Estimated by a model fitted to DFT

{"compound": "monoclinic HfO2", "space_group": "No. 14", "system": "complex formed by vanadium in an interstitial position and iron on the hafnium site", "method": "ML-estimated HSE06 hybrid DFT", "binding energy E_b (positive if bound) for neutral defects [eV]": 4.7}
{"compound": "4H-SiC", "space_group": "P63mc", "system": "Al on Si's site next to Te on Si's site", "method": "ML-predicted HSE06 hybrid DFT", "binding energy E_b (positive if bound) for p-type limit, E_F = E_v [eV]": 0.73}
{"compound": "InGaZnO4", "space_group": "No. 10", "system": "Mg(Zn)–Li(In) center, ordered alloy", "method": "ML-HSE06 hybrid DFT", "binding energy E_b (positive if bound) for p-type limit, E_F = E_v [eV]": 0.04}
{"compound": "zincblende InP", "space_group": "No. 216", "system": "F(i)–C(P) center", "method": "surrogate HSE06 hybrid DFT", "binding energy E_b (positive if bound) for n-type limit, E_F = E_c [eV]": -0.25}